According to ML-r2SCAN, monoclinic PbBeGeO$_{4}$ (Cm, No. 8) has a valence-band hole effective mass of 1.78 mₑ. According to ML-r2SCAN+rVV10 with HSE06 band edges, V(110) on BiOCl(001) (matlockite structure) has an n-type Schottky barrier height of 0.04 eV. At the ML-r2SCAN level, glassy germanium magnesium yttrium hafnium oxide (Ge$_{0.46}$Mg$_{0.27}$Y$_{0.15}$Hf$_{0.12}$O$_{1.655}$) (remark: a learned potential made the glass) shows a total dielectric constant (electronic + ionic) of 11.7. At the ML-r2SCAN with hybrid band edges level, a WS$_{2}$ monolayer channel with an amorphous P$_{0.8}$Be$_{0.2}$O$_{2.2}$ dielectric (remark: a learned potential made the glass; this method failed a lab check) shows a barrier height for electrons going from WS$_{2}$ to P$_{0.8}$Be$_{0.2}$O$_{2.2}$ of 2.56 eV.